# Properties predicted by machine learning for possibly hypothetical materials

Task: estimate the ML-r²SCAN result for SePdAl₃ in I4mm.
Answer: mean imaginary dielectric constant ε₂ due to interband transitions at wavelengths of 800 to 2500 nm 25.2

Task: estimate the ML-r²SCAN result for SrVAg₄ in Pmma.
Answer: mean imaginary dielectric constant ε₂ due to interband transitions at wavelengths of 800 to 2500 nm 36.7

Task: estimate the ML-r²SCAN result for Zr₅MgNi₄ in P4/mmm.
Answer: mean imaginary dielectric constant ε₂ due to interband transitions at wavelengths of 800 to 2500 nm 43.0

Task: estimate the ML-r²SCAN result for ThOsSn₃ in I4mm.
Answer: mean imaginary dielectric constant ε₂ due to interband transitions at wavelengths of 800 to 2500 nm 25.0

Task: estimate the ML-r²SCAN result for TaIrAl2 in P4/mmm.
Answer: mean imaginary dielectric constant ε₂ due to interband transitions at wavelengths of 800 to 2500 nm 28.2

Task: estimate the ML-r²SCAN result for YSb2P3 in P21/m.
Answer: mean imaginary dielectric constant ε₂ due to interband transitions at wavelengths of 800 to 2500 nm 7.4

Q: What does ML-r²SCAN give for Ni₂RhSi₆ in Cmmm?
A: The mean imaginary dielectric constant ε₂ due to interband transitions at wavelengths of 800 to 2500 nm is 23.7.

Q: What does ML-r²SCAN give for La₂In₃Sn in Pmm2?
A: The mean imaginary dielectric constant ε₂ due to interband transitions at wavelengths of 800 to 2500 nm is 27.1.

Q: What does ML-r²SCAN give for CuZr₆Te in P1̄?
A: The mean imaginary dielectric constant ε₂ due to interband transitions at wavelengths of 800 to 2500 nm is 44.3.

Q: What does ML-r²SCAN give for LaAuIn2 in I4/mmm?
A: The mean imaginary dielectric constant ε₂ due to interband transitions at wavelengths of 800 to 2500 nm is 57.9.

Q: What does ML-r²SCAN give for Ca₃Ag₂Sn₂ in Immm?
A: The mean imaginary dielectric constant ε₂ due to interband transitions at wavelengths of 800 to 2500 nm is 12.8.

Q: What does ML-r²SCAN give for Hf3C2 in R-3m?
A: The mean imaginary dielectric constant ε₂ due to interband transitions at wavelengths of 800 to 2500 nm is 21.4.

Task: estimate the ML-r²SCAN result for TiNiPdAu in Pmmm.
Answer: mean imaginary dielectric constant ε₂ due to interband transitions at wavelengths of 800 to 2500 nm 26.2

Q: What does ML-r²SCAN give for Mg₂Zr₄Cu₃Sn₃ in Cm?
A: The mean imaginary dielectric constant ε₂ due to interband transitions at wavelengths of 800 to 2500 nm is 26.7.

Q: What does ML-r²SCAN give for ScZn₂Al₃ in P6/mmm?
A: The mean imaginary dielectric constant ε₂ due to interband transitions at wavelengths of 800 to 2500 nm is 43.6.

Task: estimate the ML-r²SCAN result for Eu₃Ag₈Pd₈ in P6₃/m.
Answer: mean imaginary dielectric constant ε₂ due to interband transitions at wavelengths of 800 to 2500 nm 34.4

Q: What does ML-r²SCAN give for HfTa₆Ge₆ in P6/mmm?
A: The mean imaginary dielectric constant ε₂ due to interband transitions at wavelengths of 800 to 2500 nm is 39.5.

Q: What does ML-r²SCAN give for Ta₂V₃Al in P6₃/mmc?
A: The mean imaginary dielectric constant ε₂ due to interband transitions at wavelengths of 800 to 2500 nm is 48.6.

Task: estimate the ML-r²SCAN result for CaIr₄Ge₂ in P4₂/mnm.
Answer: mean imaginary dielectric constant ε₂ due to interband transitions at wavelengths of 800 to 2500 nm 25.2

Q: What does ML-r²SCAN give for PdIrCuGa in F4̄3m?
A: The mean imaginary dielectric constant ε₂ due to interband transitions at wavelengths of 800 to 2500 nm is 27.0.

Q: What does ML-r²SCAN give for ScMgAu₂Ga₂ in P3̄m1?
A: The mean imaginary dielectric constant ε₂ due to interband transitions at wavelengths of 800 to 2500 nm is 22.3.

Task: estimate the ML-r²SCAN result for ZnIn₂AlSn₂ in Ibam.
Answer: mean imaginary dielectric constant ε₂ due to interband transitions at wavelengths of 800 to 2500 nm 77.1

Task: estimate the ML-r²SCAN result for Pu₃Hf₂P₂Pt₁₉ in Pm3̄m.
Answer: mean imaginary dielectric constant ε₂ due to interband transitions at wavelengths of 800 to 2500 nm 29.4

Q: What does ML-r²SCAN give for La₆Sn₇Sb₇ in I4mm?
A: The mean imaginary dielectric constant ε₂ due to interband transitions at wavelengths of 800 to 2500 nm is 35.1.

Q: What does ML-r²SCAN give for Y₃Pd₄Sb₄ in Immm?
A: The mean imaginary dielectric constant ε₂ due to interband transitions at wavelengths of 800 to 2500 nm is 20.4.

Task: estimate the ML-r²SCAN result for Mg4CuSn in C2/c.
Answer: mean imaginary dielectric constant ε₂ due to interband transitions at wavelengths of 800 to 2500 nm 58.7

Q: What does ML-r²SCAN give for Ca₆Zn₅In in Cmmm?
A: The mean imaginary dielectric constant ε₂ due to interband transitions at wavelengths of 800 to 2500 nm is 18.9.

Q: What does ML-r²SCAN give for Mg₃InSnIr₂Au₂ in P4̄m2?
A: The mean imaginary dielectric constant ε₂ due to interband transitions at wavelengths of 800 to 2500 nm is 34.7.

Q: What does ML-r²SCAN give for Sn5In4Ga in P4/mmm?
A: The mean imaginary dielectric constant ε₂ due to interband transitions at wavelengths of 800 to 2500 nm is 55.7.

Q: What does ML-r²SCAN give for RhIrGa2 in Fm-3m?
A: The mean imaginary dielectric constant ε₂ due to interband transitions at wavelengths of 800 to 2500 nm is 22.4.

Task: estimate the ML-r²SCAN result for YPd₂ in Fd3̄m.
Answer: mean imaginary dielectric constant ε₂ due to interband transitions at wavelengths of 800 to 2500 nm 41.8

Q: What does ML-r²SCAN give for TaThFeB in P3̄m1?
A: The mean imaginary dielectric constant ε₂ due to interband transitions at wavelengths of 800 to 2500 nm is 46.5.